Estimated by a model fitted to DFT

Compound	Functional	Remark	Work of separation [J/m²]
film of CrO$_{2}$ (101) (P4$_{2}$/mnm) on Cs (110) (Im$\bar{3}$m)	surrogate r²SCAN+rVV10	-	1.76
Fm-3m Pd(111) on I4/mmm TaNi2(110)	surrogate r²SCAN+rVV10	-	4.86
interface between Pd (111) and Ti-ended CaTiO$_{3}$ (010)	surrogate r²SCAN+rVV10	this method failed a lab check: a work of adhesion's change between two substrates	1.33
Pm-3m ZrRu(110) on P-3m1 PtSe2(0001)	surrogate r²SCAN+rVV10	-	2.22
film of MgSiAs$_{2}$ (101) (I$\bar{4}$2d) on SnF$_{3}$ (100) (Fm$\bar{3}$m)	surrogate r²SCAN+rVV10	-	0.86
Fm-3m LiI(110) on F-43m GaSb(110)	surrogate r²SCAN+rVV10	-	0.54
film of PtAl (110) (P2$_{1}$3) on Rb$_{2}$SnCl$_{6}$ (110) (Fm$\bar{3}$m)	surrogate r²SCAN+rVV10	this method failed a lab check: work of separation	0.86
film of BeO$_{2}$H$_{2}$ (101) (P2$_{1}$2$_{1}$2$_{1}$) on Te$_{4}$O$_{9}$ (0001) (R$\bar{3}$)	surrogate r²SCAN+rVV10	-	0.43